Estimates, from a fitted model

Columns: ML-estimated volume per atom [Å³]; ML-estimated rigidity modulus [GPa]
F6LaNaRb2 is 18.3, 18.7
K2Na3GeP3 is 25, 14.7
Ti3Ga2NiN (titanium gallium nickel nitride) is 13.1, 98
Ag2TeCl4 is 26, 6.4
Cr2.82Co0.18Se4 (chromium cobalt selenide) is 19.1, 34.9
RbHgGe3O3N3 is 15.5, 37.0
Yb3Pd2 intermetallic is 25, 18.4
Tl0.97Cs0.03I (thallium cesium iodide) is 38, 8.3